Estimates for ideal, clean interfaces

## monoclinic HfSe$_{3}$(10-1) on cubic InP(110)
surrogate r²SCAN+rVV10 results
work of separation (WoS): 0.6 J/m2

## orthorhombic PdSi(101) on CsCl-type LiTl(110)
surrogate r²SCAN+rVV10 results
work of separation (WoS): 1.8 J/m2